Estimates for ideal, clean interfaces

the Pm3̄n Nb₃Pt (100)/Fm3̄m NbN (100) interface was studied in surrogate r2SCAN+rVV10, where its work of separation per unit area equals 3.3 J/m2.
Within surrogate r2SCAN+rVV10, an Ag (111) coating on LaOCl (001) (remark: this method failed a lab check: a work of adhesion's change between two substrates) is found to have an interface separation energy of 0.4 J/m2.
Within surrogate r2SCAN+rVV10, the P6₃/mmc RhTe (101̄0)/I4/mmm Ba₂ZnN₂ (001) interface (remark: this method failed a lab check: work of separation) is found to have a work of separation per unit area of 0.7 J/m2.
the P6̄2m TaN (112̄0)/I4/mcm Ta₂B (001) interface was studied in surrogate r2SCAN+rVV10, where its work of separation per unit area equals 4.8 J/m2.
Within surrogate r2SCAN+rVV10, P6/mmm VB2(10-12) on Fm-3m SrS(100) (remark: this method failed a lab check: work of separation) is found to have a work of separation per unit area of 1.4 J/m2.
R-3m SrSn2As2(0001) on Fd-3m LiGa(100) was studied in surrogate r2SCAN+rVV10, where its work of separation per unit area equals 0.7 J/m2.
Within surrogate r2SCAN+rVV10, the P6₃/mmc MoTe₂ (0001)/Pnma GeS (100) interface is found to have a work of separation per unit area of 0.3 J/m2.
Within surrogate r2SCAN+rVV10, the Im3̄m Nb (110)/C2/c LuNbO₄ (110) interface (remark: this method failed a lab check: work of separation) is found to have a work of separation per unit area of 1.6 J/m2.
Within surrogate r2SCAN+rVV10, the Fd3̄m Ti₂C (111)/Pm3̄m TiTc (100) interface is found to have a work of separation per unit area of 5.2 J/m2.
the P6/mmm SrAg₅ (0001)/Pnma LaRhO₃ (110) interface was studied in surrogate r2SCAN+rVV10 (remark: this method failed a lab check: work of separation), where its work of separation per unit area equals 2.2 J/m2.
Within surrogate r2SCAN+rVV10, P4/nmm TaMoN(001) on Im-3m V(100) is found to have a work of separation per unit area of 4.4 J/m2.
Within surrogate r2SCAN+rVV10, C2/m NbSb2(001) on P-31c Ti3O(0001) is found to have a work of separation per unit area of 3.8 J/m2.
Within surrogate r2SCAN+rVV10, the I4/mcm W₂B (101)/Fd3̄m Bi₂Ru₂O₇ (111) interface is found to have a work of separation per unit area of 3.7 J/m2.
I4/mmm VNi3(001) on Fd-3m Ge(111) was studied in surrogate r2SCAN+rVV10 (remark: this method failed a lab check: work of separation), where its work of separation per unit area equals 3.2 J/m2.
TiN(001) on ZnGa2O4(001) (spinel structure) was studied in surrogate r2SCAN+rVV10 (remark: this method failed a lab check: a work of adhesion's change between two substrates), where its interface separation energy equals 2.1 J/m2.
the R3̄c TeO₃ (0001)/Fm3̄m K₂Te (111) interface was studied in surrogate r2SCAN+rVV10, where its work of separation per unit area equals 1 J/m2.